Estimates, from a fitted model

# ML-estimated bulk modulus K [GPa]; ML-estimated volume per atom [Å^3]; ML-estimated formation enthalpy [eV/atom]; ML-estimated room-temperature thermal conductivity [W/(m K)]
NaOsN3 (sodium osmium nitride) | 60, 13.10, 0.08, 13.6
Al2ClS4Sm | 47.4, 22.2, -1.79, 1.34
Hf0.4Gd0.6Mg2 intermetallic | 47.0, 24.5, -0.10, 16.3
Tm2N3 (thulium nitride) | 159, 13.26, -1.54, 5.3
Zr4N3 (zirconium nitride) | 206, 13.65, -1.72, 20.3
Mg3(AsO4)2 | 82, 12.19, -2.39, 4.83
K2CdC4P0.05N3.95 | 12.4, 24.1, -0.08, 2.03
FeCO3F | 60, 11.34, -1.76, 5.1
MnGe(OH)6 | 64, 8.62, -1.41, 2.20
NaNi(SN4)F·2H2O | 28.4, 10.59, -0.67, 1.51
ClSY | 31.3, 26.2, -2.52, 3.23
K3Sb(VO4)2 | 42.9, 15.39, -2.28, 1.76
Nb3Sn0.36Mg0.54 | 156, 18.41, -0.10, 8.8
Sc11Pd4 intermetallic | 81, 21.4, -0.56, 2.16
TiO6W2 | 224, 10.94, -2.43, 5.2
SrBe0.33Sb2Mn0.67 | 42.9, 27.4, -0.65, 1.35